crystal & symmetry & case & theory & remark & result \\
\hline
SrGe7P12 & R-3, #148 & vacancy on the Ge sublattice, Δμ at the growth limit of lowest defect ΔHf & ML-r2SCAN+rVV10 with HSE06 band edges & further charges may be stable & formation energy with Fermi level in mid gap 1.35 eV \\
CaU2Nb4Re2O23 & P1, #1 & interstitial F & an ML model of the study of a defect (r2SCAN, against HSE06's band edges, with one trapped carrier's self-interaction removed) & further charges may be stable & defect's formation energy in mid-gap, under the growth that favours it 0.64 eV \\
BN & P63/mmc & Si on B's site & an ML model of the study of a defect (r2SCAN+rVV10, against HSE06's band edges) & further charges may be stable & defect's formation energy in mid-gap, under the growth that favours it 2.97 eV \\
In4GeS4 & Pa-3, #205 & native S interstitial, Δμ at the growth limit of lowest defect ΔHf & ML-r2SCAN+rVV10 with HSE06 band edges & further charges may be stable & formation energy with Fermi level in mid gap 1.60 eV \\